Crystal; Symmetry; Functional; Plasma frequency [eV]
ScPdRuGe; F-43m; ML-r2SCAN meta-GGA; 4.39
Ca2PdGe3; P6/mmm; ML-r2SCAN meta-GGA; 3.35
MnZr2Se4; C2/m; ML-r2SCAN meta-GGA; 2.19
Ga8AuRh2; Immm; ML-r2SCAN meta-GGA; 4.81